Estimated by a model fitted to DFT

We ran ML-estimated r²SCAN+rVV10 on thallium hexachloroplatinate (111) [Fm3̄m] covered by platinum monogermanide (011) [Pnma] (remark: this method failed a lab check: work of separation) and found that its ideal work of separation is 0.6 J/m^2.